Surrogate-model predictions

When the Lu–Se complex (Lu_Ga–Se_N) in hexagonal GaN is calculated with ML-HSE06, the E_bind (neutral pair from neutral constituents, energy cost of separating the pair) is -0.19 eV.

When the In–Pd complex (In_Si–Pd_Si) in zincblende SiGe (an ordered alloy) is calculated with surrogate HSE06, the E_bind (neutral pair from neutral constituents, energy cost of separating the pair) is 0.43 eV.

We ran estimated HSE06 on the Al–B complex (Al_Sn–B_Sn) in rutile SnO2 (P42/mnm, tetragonal) and found that its E_bind (Al_Sn[0] + B_Sn[+] → (Al_Sn–B_Sn)[+], energy cost of separating the pair) is 1.07 eV.

When the Mo–Ni complex (Mo_B–Ni_i) in h-BN (P63/mmc, hexagonal) is calculated with surrogate HSE06 (remark: shallow levels aren't counted), the (3+/2+) triple donor level above the valence band is 0.4 eV.

We ran ML-estimated HSE06 on the Mn–Sc complex (Mn_Al–Sc_Al) in w-AlN (remark: shallow levels aren't counted) and found that its (0/-) acceptor level below the conduction band is 3.26 eV.

We ran ML-predicted HSE06 on the F–K complex (F_O–K_i) in monoclinic HfO2 and found that its E_bind (E_F = E_v + E_g/2, energy cost of separating the pair) is -0.14 eV.

We ran ML-estimated HSE06 on the Ti–Na complex (Ti_In–Na_i) in CuAu-type InGaAs2 (an ordered alloy) and found that its E_bind (neutral pair from neutral constituents, energy cost of separating the pair) is -0.33 eV.

We ran ML-predicted HSE06 on the Al–Cu complex (Al_Mg–Cu_i) in periclase (MgO) and found that its E_bind (Al_Mg[+] + Cu_i[2+] → (Al_Mg–Cu_i)[3+], energy cost of separating the pair) is -0.67 eV.

We ran ML-predicted HSE06 on the Ba–N complex (Ba_Hf–N_i) in zircon-type HfSiO4 and found that its E_bind (p-type limit, E_F = E_v, energy cost of separating the pair) is 0.49 eV.

We ran ML-predicted HSE06 on the Fe–Zr complex (Fe_Si–Zr_Si) in beta-Si3N4 (P63/m, hexagonal) (remark: shallow levels aren't counted) and found that its (0/-) acceptor level above the valence band is 1.28 eV.

When the Be–Cu complex (Be_C–Cu_i) in diamond (C) is calculated with estimated HSE06, the E_bind (neutral pair from neutral constituents, energy cost of separating the pair) is 5.54 eV.

We ran ML-HSE06 on the Be–Cl complex (Be_In–Cl_i) in zincblende InP (F-43m, cubic) and found that its E_bind (n-type limit, E_F = E_c, energy cost of separating the pair) is 0 eV.

We ran ML-HSE06 on the C–Zn complex (C_O–Zn_i) in zincite (ZnO) (remark: shallow levels aren't counted) and found that its (2+/+) double donor level below the conduction band is 1.82 eV.

We ran ML-predicted HSE06 on the Lu–W complex (Lu_Al–W_Al) in zincblende AlAs (F-43m, cubic) and found that its E_bind (Lu_Al[0] + W_Al[3+] → (Lu_Al–W_Al)[3+], energy cost of separating the pair) is 0.01 eV.

We ran estimated HSE06 on the C–P complex (C_As–P_As) in zincblende GaAs (F-43m, cubic) and found that its E_bind (C_As[-] + P_As[0] → (C_As–P_As)[-], energy cost of separating the pair) is -0.03 eV.

We ran ML-HSE06 on the Ga–Sb complex (Ga_Hf–Sb_Hf) in HfZrO4 (Pc, monoclinic) (an ordered alloy) and found that its E_bind (Ga_Hf[3-] + Sb_Hf[-] → (Ga_Hf–Sb_Hf)[4-], energy cost of separating the pair) is -0.04 eV.

When the Br–O complex (Br_Si–O_i) in diamond cubic Si is calculated with ML-estimated HSE06, the E_bind (neutral pair from neutral constituents, energy cost of separating the pair) is 0.44 eV.

When the Sn–Ni complex (Sn_Si–Ni_i) in Si2N2O (Cmc21, orthorhombic) is calculated with ML-estimated HSE06 (remark: shallow levels aren't counted), the (+/0) donor level above the valence band is 2.23 eV.

When Sb on Ge's site next to Se on O's site in α-quartz GeO2 (P3121) is calculated with ML-estimated HSE06 (remark: shallow levels aren't counted), the (+/0) donor level above the valence band is 4.37 eV.

When vacancy-mediated O diffusion on the Te sublattice in zincblende ZnTe (2+ charge state) is calculated with surrogate r2SCAN, the migration barrier is 1.51 eV.

When the Zn–Ni complex (Zn_Zr–Ni_i) in baddeleyite (ZrO2) is calculated with estimated HSE06, the E_bind (Zn_Zr[0] + Ni_i[2+] → (Zn_Zr–Ni_i)[2+], energy cost of separating the pair) is 1.41 eV.

When Hf on Al's site next to Sr on Al's site in alpha-Al2O3 (R-3c) is calculated with estimated HSE06 (remark: shallow levels aren't counted), the (2+/+) double donor level above the valence band is 0.49 eV.

When the Bi–Co complex (Bi_Si–Co_Si) in 4H-SiC is calculated with estimated HSE06, the E_bind (Bi_Si[+] + Co_Si[+] → (Bi_Si–Co_Si)[2+], energy cost of separating the pair) is -0.21 eV.

We ran ML-r2SCAN on Ta hopping between interstitial positions in zincblende BAs (1+ charge state) and found that its migration barrier is 2.57 eV.

We ran ML-r2SCAN on vacancy-mediated H diffusion on the Ti sublattice in rocksalt TiC and found that its migration barrier is 3.25 eV.

We ran estimated HSE06 on Cl on Te's site next to Ti on Cd's site in zinc-blende CdTe (F-43m) and found that its E_bind (Cl_Te[+] + Ti_Cd[0] → (Cl_Te–Ti_Cd)[+], energy cost of separating the pair) is 0.42 eV.

We ran ML-HSE06 on the Al–F complex (Al_In–F_O) in InGaZnO4 (P2/m, monoclinic) (an ordered alloy) and found that its E_bind (Al_In[0] + F_O[+] → (Al_In–F_O)[+], energy cost of separating the pair) is 0.2 eV.

We ran estimated HSE06 on the B–Zn complex (B_Ga–Zn_Ga) in zincblende GaP (F-43m, cubic) and found that its E_bind (neutral pair from neutral constituents, energy cost of separating the pair) is 0.03 eV.

When Na at an interstitial site adjacent to vanadium at an interstitial site in monoclinic Ga2O3 is calculated with surrogate HSE06, the E_bind (E_F = E_v + E_g/2, energy cost of separating the pair) is -0.58 eV.

When the Be–Sn complex (Be_W–Sn_W) in 2H-WSe2 is calculated with estimated HSE06 (remark: shallow levels aren't counted), the (0/-) acceptor level below the conduction band is 1.12 eV.

We ran estimated HSE06 on the Si–Na complex (Si_W–Na_i) in tungstenite (WS2) (P63/mmc, hexagonal) and found that its E_bind (neutral pair from neutral constituents, energy cost of separating the pair) is 1.82 eV.

When In migration by the vacancy mechanism in Rh (Fm-3m) (fcc, on Rh's site, paired with a vacancy of Rh) is calculated with ML-estimated r2SCAN, the migration barrier is 2.02 eV.